Estimates, from a fitted model

For each compound: ML-estimated lattice contribution to the thermal conductivity [W/m·K]; ML-estimated thermal conductivity [W m⁻¹ K⁻¹]
MgSiSb₂ 8.3, 10.3
CoPPd 5.1, 13.5
SnIn3SbTe7 (P-3m1) 0.61, 0.453
Sb₆WRu 1.84, 2.13
CrGeS₃ 6.2, 3.58
Ge0.995S0.005O 5.6, 4.39
Ba₉Ni₂Ge₃PdO₇ 1.04, 0.83
intermetallic EuGa₂Sn₂ 2.94, 13.8
intermetallic CaCd₂Bi₂ 1.02, 1.30
silver tin telluride Ag₂SnTe₂ 0.364, 0.375
CCe 11.9, 10.6
praseodymium zirconium iridium germanide Pr₃Zr₂Ir₅Ge₅ 4.17, 7.5
intermetallic TiCoBi 9.9, 13.6
MgK₂GeSe₄ 0.99, 1.00
europium ruthenium cobalt antimonide Eu₀.₉₄Ru₃.₇₅Co₀.₂₅Sb₁₂.₀₈ 1.76, 1.93
RuPtIn6 1.01, 3.54